A fitted model's guesses for known or invented materials.

Compound; Symmetry; Theory; Imaginary part of the interband dielectric function at 0.75 eV
In4AgTe2Se; Pmmn; ML-r2SCAN+rVV10; 30.1
Ba2Pd6BSb; P-3m1; ML-r²SCAN; 31.1
Ag3Si2Al2; P-1; ML-r²SCAN; 50.9
LaTiCu2Sc4; P3_221; ML-r²SCAN; 50.9
Y2Ni3In; Pmm2; ML-r²SCAN; 46.6
Y3Ag2Zn2; C2/m; ML-r²SCAN; 54
LaTiGa8FeCo; Pmmm; ML-r²SCAN; 35.0
HfCu6Zn5; P4/m; ML-r²SCAN; 59
B2NiLa2; R-3m; ML-r²SCAN; 32.4
Gd3Zn3Cu2Si; Cm; ML-r²SCAN; 44.4
Ti3TaRu2; Cmmm; ML-r²SCAN; 33.6
Ba4MnOs3O12; Im-3m; ML-r²SCAN; 3.00
ordered Sc4Ag3Te0.5S0.5; Cm; ML-r²SCAN; 43.4
BaPt5Ge2; Pmc2_1; ML-r²SCAN; 43.8
Ca2Hf2Ga16CuNi; P1; ML-r²SCAN; 67
Ca8Pd2In3; Cmmm; ML-r²SCAN; 44.4